These notes report only estimates from a machine-learned model of what the named methods would give, not calculations or measurements. Some random noise has been added.

The surrogate r²SCAN+rVV10 prediction for the relaxed adhesion energy (work per area to split the interface, minimized over which surface keeps the impurity) of rhodium(001) deposited over 3.9e14 aluminum atoms per square centimetre on calcium fluoride (111) (remark: this method failed a lab check: a work of adhesion's change between two substrates) is 0.8 J/m2.
The surrogate DFT-HSE06 prediction for the interstitial binding energy (relative to the existing neutral cluster and a distant neutral interstitial, positive if bound) of the complex formed when carbon at an interstitial site joins the In4V cluster in diamond cubic Si is 1.6 eV.
For the dopant-decorated vacancy Al2SV in diamond cubic Si (Fd-3m) (remark: all defects neutral), surrogate DFT-HSE06 gives the overall binding energy as about 4.8 eV.
With the surrogate DFT-r2SCAN functional, the relaxed separation work (lower of the values for leaving the impurity on the film or on the substrate) for yttrium orthosilicate (-111) covered first with 2.6 atoms of hydrogen per square nanometre and then with cobalt(0001) (remark: not checked against measurements) works out to 1.0 J/m2.
If you need the best-site segregation energy (interface minus semiconductor interior) for interstitial carbon in the interfacial region of VPt2/silicon(110) (remark: an idealized interface), surrogate DFT-r2SCAN gives -2.9 eV.
With the surrogate DFT-HSE06 functional, the binding energy (positive if they attract) (between neutral defects) for the (B(Zr) + Pdᵢ) complex in monoclinic ZrO₂ (P2₁/c, no. 14) works out to about 4.98 eV.
Going by surrogate DFT-r2SCAN, the minimum segregation energy (interface minus semiconductor interior, at the most favourable site) for a substitutional selenium atom located at the silicon(111)/palladium hydride (relaxed from COD 1539199) boundary (remark: an idealized interface) should be -1.8 eV.
Surrogate r²SCAN+rVV10 | lanthanum scandate (001) coated with gold(111), with 11.4 atoms/nm² of fluorine at the boundary (remark: this method failed a lab check: a work of adhesion's change between two substrates) | film-substrate work of separation (including relaxation, with the impurity remaining on the surface where it is more stable) | about 1.2 J/m2
For a pair made of substitutional vanadium and a cobalt interstitial defect in diamond-cubic Ge, surrogate DFT-HSE06 gives the association energy (positive = bound) for neutral pair from neutral constituents as 1.6 eV.
We consider the complex formed by vanadium in an interstitial position and a bismuth dopant on an oxygen site in rutile titanium dioxide (P4_2/mnm), for which the surrogate DFT-HSE06 pairing energy (> 0 is attractive) for neutral defects is about 1.1 eV.
